A fitted model's guesses for real and hypothetical materials (not first-principles results):

compound & space group & method & remark & result \\
\hline
Rb5AsO5 & P1 & ML-DFT-r2SCAN & - & ε_elec from r2SCAN 2.7 \\
a-Ga16Ge4Te80 & - & ML-DFT-HSE06 & a learned potential made the glass & estimated gap without tail states 1.2 eV \\